- H<sub>6</sub>KRbS<sub>4</sub> (Pm, #6), temperature: 300: ML-r2SCAN+rVV10 mean lattice thermal conductivity with one isotope of each element at 300 K by the Boltzmann equation in r2SCAN 0.57 W/(m K)
- Na2Mg7Sn2As8 (P-4m2), at 300 K: ML-r2SCAN+rVV10 isotopically pure lattice thermal conductivity 2.35 W/(m K)
- CoO<sub>6</sub>SbSr<sub>2</sub> (I4/mmm, #139), for T = 300 K: ML-r2SCAN+U isotopically pure lattice thermal conductivity 3.9 W/(m K)
- FLi<sub>2</sub>O<sub>2</sub>Sc (P-3m1, #164), temperature: 300: ML-DFT-r2SCAN mean lattice thermal conductivity with one isotope of each element at 300 K by the Boltzmann equation in r2SCAN 5.1 W/(m K)
- MgO<sub>8</sub>Sb<sub>2</sub>Si (I-4m2, #119), for T = 300 K: ML-DFT-r2SCAN isotopically pure lattice thermal conductivity 11.1 W/(m K)
- delta-Gd<sub>6</sub>O<sub>12</sub>U, for T = 300 K: ML-DFT-r2SCAN isotopically pure lattice thermal conductivity 5.1 W/(m K)
- Ra3AuN3 (P-3m1, trigonal), temperature: 300: ML-DFT-r2SCAN mean lattice thermal conductivity with one isotope of each element at 300 K by the Boltzmann equation in r2SCAN 1.58 W/(m K)
- CsF<sub>3</sub>Mn (Pm-3m, #221), for T = 300 K: ML-r2SCAN+U isotopically pure lattice thermal conductivity 2.97 W/(m K)
- Ca<sub>5</sub>CrN<sub>5</sub> (C222<sub>1</sub>, #20), for T = 300 K: ML-r2SCAN+rVV10 isotopically pure lattice thermal conductivity 4.3 W/(m K)
- AgCuSiTe<sub>4</sub>Zn (I-4, #82): ML-DFT-r2SCAN mean lattice thermal conductivity with one isotope of each element at 300 K by the Boltzmann equation in r2SCAN 3.15 W/(m K)
- C<sub>2</sub>Mo<sub>3</sub>N<sub>18</sub>Ru<sub>4</sub>Zn<sub>6</sub> (Cmce, #64), temperature: 300: ML-DFT-r2SCAN mean lattice thermal conductivity with one isotope of each element at 300 K by the Boltzmann equation in r2SCAN 5.6 W/(m K)
- Cu2NiSnO4 (P2/m), at 300 K: ML-r2SCAN+U isotopically pure lattice thermal conductivity 23.1 W/(m K)
- LaO<sub>6</sub>RuSr<sub>2</sub> (P2<sub>1</sub>/c, #14), for T = 300 K: ML-DFT-r2SCAN isotopically pure lattice thermal conductivity 2.10 W/(m K)
- BiCr<sub>8</sub>Nd<sub>16</sub>O<sub>48</sub>Y<sub>7</sub> (R-3, #148), for T = 300 K: ML-r2SCAN+U isotopically pure lattice thermal conductivity 2.18 W/(m K)
- La<sub>2</sub>Li<sub>4</sub>O<sub>6</sub>Sr (Pnnm, #58), for T = 300 K: ML-DFT-r2SCAN isotopically pure lattice thermal conductivity 2.32 W/(m K)
- La<sub>7</sub>Mn<sub>7</sub>O<sub>24</sub>PrPt (Pbam, #55), for T = 300 K: ML-r2SCAN+U isotopically pure lattice thermal conductivity 2.77 W/(m K)
- Ga<sub>6</sub>HoNaSe<sub>11</sub> (P-3m1, #164), for T = 300 K: ML-r2SCAN+rVV10 isotopically pure lattice thermal conductivity 2.59 W/(m K)
- K2Pb(OH)6 (R-3), at 300 K: ML-DFT-r2SCAN isotopically pure lattice thermal conductivity 1.96 W/(m K)
- BeGaSiP3 (I-42d), temperature: 300: ML-r2SCAN+rVV10 mean lattice thermal conductivity with one isotope of each element at 300 K by the Boltzmann equation in r2SCAN 63 W/(m K)
- HgMg<sub>2</sub>S<sub>4</sub>Sr (I-42m, #121), for T = 300 K: ML-DFT-r2SCAN isotopically pure lattice thermal conductivity 1.83 W/(m K)
- AlCuSiTe<sub>4</sub> (C2, #5): ML-r2SCAN+rVV10 mean lattice thermal conductivity with one isotope of each element at 300 K by the Boltzmann equation in r2SCAN 5.8 W/(m K)
- Al<sub>2</sub>CaSe<sub>3</sub>Si<sub>2</sub>Te<sub>4</sub> (Pnma, #62), for T = 300 K: ML-r2SCAN+rVV10 isotopically pure lattice thermal conductivity 1.38 W/(m K)
- Ca<sub>5</sub>O<sub>12</sub>STi<sub>2</sub> (Pnma, #62): ML-DFT-r2SCAN mean lattice thermal conductivity with one isotope of each element at 300 K by the Boltzmann equation in r2SCAN 1.31 W/(m K)
- Ba<sub>3</sub>CdO<sub>4</sub> (Pmn2<sub>1</sub>, #31), for T = 300 K: ML-DFT-r2SCAN isotopically pure lattice thermal conductivity 2.71 W/(m K)